Formula & Symmetry & Case & Functional & Remark & Result \\
\hline
AlPSb (Sb content 12.5%)/In$_{0.5625}$Ga$_{0.4375}$As$_{0.5625}$P$_{0.4375}$ interface grown on GaAs(001) & - & - & ML-HSE06+SOC & this method failed a lab check & valence band offset (first layer relative to the second layer) -0.5 eV \\
TiS contact on InAs (001) & - & - & ML-r²SCAN & - & specific interface energy γ$_i$ 0.8 J/m² \\
YSCl & Pmmn & - & ML-HSE & - & predicted bandgap energy 3.9 eV \\
monolayer SnSe on Pt(100) & - & - & ML-r²SCAN+rVV10 with HSE06 band edges & this method failed a lab check & electron barrier height 0.7 eV \\
monolayer MoSi2N4 on IrO2(110) & - & - & ML-r²SCAN+rVV10 & - & unrelaxed interfacial cleavage energy 0.5 J/m² \\
Zr$_5$Si$_3$S & P6$_3$/mcm, No. 193 & - & ML-r²SCAN & - & predicted bandgap energy 0.0 eV \\
SmSc3SnF16 & No. 14 & - & ML-HSE & 4f levels left out & predicted bandgap energy 8.3 eV \\
K2GeF6 & P-3m1 & S on F's site & ML-r²SCAN with HSE06 band edges & further charges may be stable & (0/−) thermodynamic transition level above the valence band edge 5.6 eV \\